Estimated by a model fitted to DFT

Compound & Theory & Remark & Result \\
\hline
orthorhombic CuSe2(101) on cubic CsHgF3(100) & ML-r²SCAN+rVV10 & this method failed a lab check: work of separation & work of separation per unit area 0.67 J m⁻² \\
cubic HoHg(100) on cubic Na(110) & ML-r²SCAN+rVV10 & - & work of separation per unit area 1.08 J m⁻² \\
Cmcm CaAg(010) on P-3m1 CaCd2Sb2(01-11) & ML-r²SCAN+rVV10 & this method failed a lab check: work of separation & work of separation per unit area 1.33 J m⁻² \\
cubic YZn(100) on tetragonal Ba2PbO4(112) & ML-r²SCAN+rVV10 & this method failed a lab check: work of separation & work of separation per unit area 3.47 J m⁻² \\
cubic SrMg(100) on cubic V3Si(100) & ML-r²SCAN+rVV10 & - & work of separation per unit area 2.31 J m⁻² \\
cubic TaN(100) on cubic HgPo(100) & ML-r²SCAN+rVV10 & - & work of separation per unit area 2 J m⁻² \\
rock salt-structured NbC(001)–Ba(110) interface & ML-r²SCAN+rVV10 & this method has passed no lab check, and failed one on pairs that react & interface separation energy 1.32 J m⁻² \\
cubic BaSe(100) on rhombohedral MgAl2Se4(0001) & ML-r²SCAN+rVV10 & - & work of separation per unit area 0.27 J m⁻² \\
cubic YIr2(100) on cubic BeSe(110) & ML-r²SCAN+rVV10 & this method failed a lab check: work of separation & work of separation per unit area 1.78 J m⁻² \\
tetragonal NbPd3(112) on cubic ThN(100) & ML-r²SCAN+rVV10 & - & work of separation per unit area 2.72 J m⁻² \\
orthorhombic Ru4Si3(001) on hexagonal Dy(10-10) & ML-r²SCAN+rVV10 & - & work of separation per unit area 3.85 J m⁻² \\
P6/mmm BaAg5(10-10) on P-3m1 SrMg2N2(10-11) & ML-r²SCAN+rVV10 & this method failed a lab check: work of separation & work of separation per unit area 1.2 J m⁻² \\
cubic Nb(100) on cubic YRh2(100) & ML-r²SCAN+rVV10 & - & work of separation per unit area 4.51 J m⁻² \\
trigonal Te(10-10) on orthorhombic ThSe2(100) & ML-r²SCAN+rVV10 & - & work of separation per unit area 0.21 J m⁻² \\
cubic Pb(100) on monoclinic InTaO4(110) & ML-r²SCAN+rVV10 & this method failed a lab check: work of separation & work of separation per unit area 0.74 J m⁻² \\
Os(0001) on Si-ended W5Si3(110) (W5Si3 structure) & ML-r²SCAN+rVV10 & this method has passed no lab check, and failed one on pairs that react & interface separation energy 4.17 J m⁻² \\